| compound | space group | system | theory | remark | result |
|---|---|---|---|---|---|
| (010)-oriented Al₂SnY₂ surface | Cmcm, no. 63 | - | ML-RPBE | - | RPBE adsorption energy of N -0.37 eV |
| ordered MgSe₀.₈S₀.₂ | Immm, no. 71 | lithium-for-magnesium substitution | ML-r2SCAN with HSE06 band edges | further charges may be stable | acceptor ionization energy (0/-1) 0.11 eV |
| TiSe (10-10) deposited on hexagonal ZnS (10-10) [4H polytype] | - | - | ML-r2SCAN+rVV10 with HSE06 band edges | this method failed a lab check | n-SBH 1.20 eV |
| La5CTe4 | I4 | (110) surface | ML-r2SCAN+rVV10 | - | work function φ 2.84 eV |
| Si₀.₆₂₅Ge₀.₃₁₂₅Sn₀.₀₆₂₅/SiGe (Ge content 21.875%), pseudomorphic on Si₀.₆₈₇₅Ge₀.₃₁₂₅(001) | - | - | ML-HSE06 with spin–orbit coupling | this method failed a lab check | CBO (second layer − the first layer) -0.11 eV |
| Bi | R-3m | dilute Y solute | ML-r2SCAN+rVV10 | - | dissolution energy from the elemental solute -0.85 eV |
| Ba3WO6 | P21/c | at 300 K | ML-r2SCAN+U | - | isotope-pure lattice thermal conductivity (LTC) 0.98 W/m-K |
| amorphous Sb83S17 oxide | - | - | ML-r2SCAN | a learned potential made the glass | per-atom formation energy -1.77 eV per atom |